compound	space group	case	method	remark	result
non-crystalline Zr$_{0.42}$Hf$_{0.35}$Ti$_{0.19}$Al$_{0.04}$O$_{1.98}$	-	-	ML-r2SCAN+rVV10	a learned potential made the glass	density 6.59 g/cm³
Y3MnAlO7	P63	-	ML-r2SCAN	-	shear modulus 66 GPa
non-crystalline In$_{0.68}$Al$_{0.23}$Sn$_{0.09}$O$_{1.54}$	-	-	ML-r2SCAN+rVV10	a learned potential made the glass	Young's modulus 116 GPa
In$_{0.375}$Al$_{0.625}$As$_{0.375}$Sb$_{0.625}$/In$_{0.375}$Al$_{0.625}$As$_{0.4375}$Sb$_{0.5625}$, pseudomorphic on In$_{0.0625}$Ga$_{0.9375}$Sb(001)	-	-	ML-HSE06 + spin-orbit coupling	this method failed a lab check	hole barrier from the first layer into the second 0.04 eV
La0.5Bi0.5ScO3/Ba0.5Pb0.5HfO3 on KTaO3(001)	-	-	an ML model of a dielectric-dependent hybrid + spin-orbit coupling	this method failed a lab check	electron barrier from the first layer into the second -0.38 eV
VCr$_{2}$Ti$_{2}$NaS$_{8}$	No. 44	-	ML-r2SCAN	-	bulk modulus 66 GPa
RuRh on a-SiO$_{2}$	-	-	ML-r2SCAN	a learned potential made the glass	unrelaxed work of separation 0.69 J/m²
CsIO$_{3}$	No. 160	-	ML-r2SCAN	-	electronic permittivity 3.22
Sc2CrFeRh4	P4/mmm	-	ML-r2SCAN	-	bulk modulus 173 GPa
non-crystalline Te$_{0.94}$Ag$_{0.06}$	-	-	ML-r2SCAN+rVV10	a learned potential made the glass	formation energy 0.12 eV/atom
non-crystalline Sn$_{0.49}$Al$_{0.26}$Si$_{0.16}$Ga$_{0.09}$O$_{1.82}$	-	-	ML-r2SCAN+rVV10	a learned potential made the glass	formation energy -2.27 eV/atom
Zn$_{2}$PtSr	No. 160	-	ML-r2SCAN	-	formation energy -0.62 eV per atom
Rb4WO5	I4	(101) surface	ML-r2SCAN	-	surface energy 0.28 J/m²
SrBaZnP₂	Cmc2₁, no. 36	Ag_Ba, in the growth limit that most favours this defect	ML-r2SCAN with HSE06 band edges	further charges may be stable	formation energy with Fermi level in mid gap 1.45 eV
BP(111)B on top of NaNO$_{3}$(10$\bar{1}$1)	-	-	ML-r2SCAN+rVV10 with HSE06 band edges	-	valence offset (film less substrate) 3.07 eV
InVO4	Pnc2	(010) surface, from the bulk band edges	ML-HSE06	-	ionization potential 8.82 eV